According to ML-r2SCAN+rVV10, Ca4Mn4Ag4Hg2Rh (I4/mmm) has an estimated band gap of 0.00 eV. At the ML-r2SCAN+rVV10 with HSE06 band edges level, InSe(0001) [R3m] covered by ZrNi3(10-10) [P6_3/mmc] (remark: this method failed a lab check) shows an electron barrier of 0.42 eV. At the ML-r2SCAN meta-GGA level, the (111) surface of Li3InN2 (Ia-3) shows an ionization energy of 3.31 eV. According to ML-r2SCAN+rVV10, glassy As19Sn53S28 (remark: a learned potential made the glass) has a Young's modulus of 37.2 GPa. According to ML-r2SCAN meta-GGA, the (331) surface plane of Ca2Ti6Si (calcium titanium silicide) (Fm-3m) has a work function of 3.22 eV. At the ML-HSE06 + SOC level, the In0.5625Al0.4375As0.5625Sb0.4375/AlSb0.5625As0.4375 heterojunction, (001) orientation, at the in-plane lattice constant of InP (remark: this method failed a lab check) shows an electron barrier from the first layer into the second of 0.25 eV. At the ML-r2SCAN meta-GGA level, amorphous Si52Ti31Ta17 oxide (remark: a learned potential made the glass) shows a formation energy of -2.94 eV/atom. According to ML-r2SCAN+rVV10, La11Be14Al14N3 (lanthanum beryllium aluminum nitride) (I4/mcm) has an estimated band gap of 0.00 eV. According to ML-r2SCAN+rVV10, AgS2 (P21/c) has a static dielectric constant of 10.5. At the ML-r2SCAN+rVV10 with HSE06 band edges level, CaP(10-10) [P-62m] covered by B13C2(0001) [R-3m] (remark: this method failed a lab check) shows an electron barrier of 0.42 eV. According to ML-r2SCAN+rVV10, antimony(III) telluride (Sb2Te3) (R-3m) (remark: without LO-TO splitting) has a highest zone-center phonon frequency of 170 cm-1. At the ML-r2SCAN meta-GGA level, melt-quenched amorphous Fe69Ni18Ta13 (remark: a learned potential made the glass; the modulus is about 15% above a fully relaxed glass's) shows a Young's modulus of 149 GPa.